# Learned estimates of DFT results for real and hypothetical materials (not simulated directly)

CsIrF4 (cesium iridium fluoride) (space group P4/mbm) by ML-r2SCAN => electronic permittivity by r2SCAN 2.90
Gd3Au3Bi4 (space group I-43d) by ML-HSE06 => electronic permittivity 24.8